Note: every value here is a machine-learned estimate of the named method's result; none was calculated or measured. Some random noise has been added.

For a pair made of a boron dopant on a silicon site and a strontium dopant on a silicon site in zinc-blende Si0.5Ge0.5 (F-43m, No. 216, an ordered alloy), ML-predicted DFT-HSE06 gives the binding energy (positive if they attract) (between neutral defects) as about 0.9 eV.
Applied to the (v_Si–Ta_Si) defect complex in Si, ML-predicted DFT-HSE06 gives the binding energy Eb (isolated defects minus complex) for neutral defects as 3.3 eV.
In ML-predicted DFT-HSE06, the complex binding energy (neutral defects, positive means attraction) associated with the (As_Si–Mo_i) defect complex in diamond cubic elemental silicon is 0.35 eV.
We report the ML-predicted DFT-HSE06 pair binding energy (neutral defects, positive if bound) for Ta on Ge's site next to interstitial Au in zinc-blende SiGe (F-43m, an ordered alloy) as about 3.3 eV.
Going by ML-predicted DFT-HSE06, the interstitial binding energy (relative to the existing neutral cluster and a distant neutral interstitial, positive if bound) for diamond-cubic Ge containing the Co interstitial attached to a monovacancy with one Te substituted in its first shell should be 3.23 eV.
System: one Ni atom in an interstitial position added to a dopant-vacancy complex of composition BeV in diamond-cubic Ge (Fd-3m); functional: ML-predicted DFT-HSE06; interstitial trapping energy (energy before capture minus energy after, neutral charge states throughout): 2.64 eV.
Q: What is the ML-predicted DFT-HSE06 pair binding energy (neutral defects, energy released on pairing) for the Cl-Fe pair (Cl_{i}–Fe_{i}) in germanium? A: 0.7 eV.
If ML-predicted DFT-HSE06 is used for a complex of a Sc substitutional and a Na substitutional (ScSi–NaSi) in Si, the resulting binding energy (positive if they attract) (between neutral defects) is about 2.72 eV.
Our ML-predicted DFT-HSE06 estimate of the binding energy (positive if they attract) (between neutral defects) for the platinum–lithium complex (Pt_{Ge}–Li_{i}) in α-Ge is 1.50 eV.
We consider the (La(Ge) + Ta(i)) complex in Ge, for which the ML-predicted DFT-HSE06 binding energy (positive if they attract) (between neutral defects) is about 2.11 eV.
Within the ML-predicted DFT-HSE06 approximation, the complex binding energy (positive if bound) for neutral pair from neutral constituents for the complex formed by H replacing Si and Y replacing Si in zinc-blende GeSi (chemically ordered alloy) takes the value 1.9 eV.
The ML-predicted DFT-HSE06 prediction for the vacancy-dopant cluster binding energy (amount by which the neutral cluster lies below all its isolated neutral parts) of the vacancy-centred Sb2BeV cluster in diamond cubic Si (Fd-3m) is 4.9 eV.
ML-predicted DFT-HSE06 predicts the E_b (energy released on pairing) for neutral defects for a Ba atom occupying a Ge lattice site next to a Se atom occupying a Si lattice site in zinc-blende Si0.5Ge0.5 (an ordered alloy) to be 3.02 eV.
